Estimates, from a fitted model

# ML-estimated enthalpy of formation [eV/atom]; ML-estimated incompressibility [GPa]; ML-estimated thermal conductivity k [W/(m K)]; ML-estimated Young's modulus [GPa]
HReS4 is -0.29 16.6 4.2 25.8
YSn is -0.9 69 22 106
OsI1.8Br1.2 is -0.20 18.4 1.3 25.6
Yb3Nb3B13 is -0.76 219 32 401
GdCoO2.918Se0.05 is -2.6 175 4.3 197
PbP7 [Fd-3m] is -0.01 42.1 3.6 65
Te0.9S0.1 is -0.01 20.0 1.2 39.4
Ba3Tb4S9 is -2.4 59 1.4 79
Ba3Zn is -0.10 12.1 11 17.6
Ba2Tl [C2221] is -0.41 17.3 1.0 20.5
Cu3S is -0.15 90 4.9 89
Cu2C6 is 0.52 81 22 129
Zr0.93Cd0.07O2 [P42/nmc] is -3.7 181 4.1 198
PrTc2I3Cl8 is -1.2 15.1 0.68 20.0
Mn3Si2Se3O10 is -1.9 78 2.5 95
Y5Ge2Te2 is -1.3 69 1.9 97
RhFe3 is -0.08 160 42 169
NaLi2CeBr6 [Fm-3m] is -2.0 20.3 0.71 24.9
Rb2Ca2YbAs3 is -1.0 30.4 1.8 39.2
NaSbH6 is 0.13 11.2 2.0 17.8
RhN is 0.08 285 51 268
NaHoCl4 is -2.4 22.7 1.2 24.5
CsAuBr4 [P21/c] is -0.9 10.7 0.38 12.3
GaF2 is -2.6 34.0 3.7 43.1